Surrogate-model predictions

## tetragonal Ag2BaGeS4(001) deposited on orthorhombic Sr3SiO(010)
ML-predicted r²SCAN+rVV10 results
work of separation: 1.54 J/m²

## hexagonal NbSe2(0001) deposited on hexagonal Mo2GaC(10-12)
ML-predicted r²SCAN+rVV10 results
work of separation: 1.56 J/m²

## Ni(001) coating on N-terminated ε-Fe2N-type Ta2N(0001)
ML-predicted r²SCAN+rVV10 results
remark: this method has passed no lab check, and failed one on pairs that react
work of separation: 3.25 J/m²

## cubic BN(100) deposited on tetragonal CuBS2(101)
ML-predicted r²SCAN+rVV10 results
work of separation: 1.65 J/m²

## cubic Ti3InN(100) deposited on tetragonal CrO2(100)
ML-predicted r²SCAN+rVV10 results
work of separation: 4.13 J/m²

## P63/mmc Ti3Al(10-10) on R-3m Ti5Al2C3(0001)
ML-predicted r²SCAN+rVV10 results
work of separation: 3.98 J/m²

## P63/mmc Hf(0001) on R-3m RbTbS2(10-14)
ML-predicted r²SCAN+rVV10 results
remark: this method failed a lab check: work of separation
work of separation: 1.61 J/m²

## hexagonal Hf(10-10) deposited on cubic MgAg(100)
ML-predicted r²SCAN+rVV10 results
work of separation: 2.78 J/m²

## cubic Yb(111) deposited on cubic NaI(100)
ML-predicted r²SCAN+rVV10 results
remark: this method failed a lab check: work of separation
work of separation: 0.33 J/m²

## Fd-3m PrPt2(110) on Pbcm TlF(100)
ML-predicted r²SCAN+rVV10 results
remark: this method failed a lab check: work of separation
work of separation: 1.16 J/m²

## R-3m CaCN2(11-20) on F-43m AlAs(110)
ML-predicted r²SCAN+rVV10 results
work of separation: 1.18 J/m²

## tetragonal ZnF2(110) deposited on cubic Li3Sb(100)
ML-predicted r²SCAN+rVV10 results
work of separation: 1.45 J/m²

## cubic K(100) deposited on orthorhombic SrRuO3(010)
ML-predicted r²SCAN+rVV10 results
work of separation: 2.13 J/m²

## Fm-3m ThSe(100) on Fm-3m NaF(100)
ML-predicted r²SCAN+rVV10 results
remark: this method failed a lab check: work of separation
work of separation: 0.29 J/m²

## CuZn(110) coating on scheelite-type SrMoO4(001)
ML-predicted r²SCAN+rVV10 results
remark: this method failed a lab check: a work of adhesion's change between two substrates
work of separation: 0.47 J/m²

## Pnma TiSi(001) on Pnma SrH2(100)
ML-predicted r²SCAN+rVV10 results
remark: this method failed a lab check: work of separation
work of separation: 1.46 J/m²

## hexagonal Zn(10-10) deposited on orthorhombic SrCaGe(001)
ML-predicted r²SCAN+rVV10 results
remark: this method failed a lab check: work of separation
work of separation: 1.26 J/m²

## cubic Al(111) deposited on trigonal Ac2O3(0001)
ML-predicted r²SCAN+rVV10 results
remark: this method failed a lab check: work of separation
work of separation: 1.14 J/m²

## tetragonal ZrSiS(001) deposited on cubic PrCd(100)
ML-predicted r²SCAN+rVV10 results
work of separation: 1.68 J/m²

## trigonal Ti6O(0001) deposited on orthorhombic PdGe(101)
ML-predicted r²SCAN+rVV10 results
work of separation: 3.82 J/m²

## hexagonal CaAgAs(10-10) deposited on cubic GeTe(111)
ML-predicted r²SCAN+rVV10 results
work of separation: 1.24 J/m²

## cubic ZrRu(110) deposited on trigonal Si3N4(10-10)
ML-predicted r²SCAN+rVV10 results
remark: this method failed a lab check: work of separation
work of separation: 3.55 J/m²

## tetragonal FeGa3(001) deposited on tetragonal ZnSnSb2(100)
ML-predicted r²SCAN+rVV10 results
work of separation: 1.66 J/m²

## monoclinic TaSe3(001) deposited on cubic SiGe(110)
ML-predicted r²SCAN+rVV10 results
remark: this method failed a lab check: work of separation
work of separation: 0.98 J/m²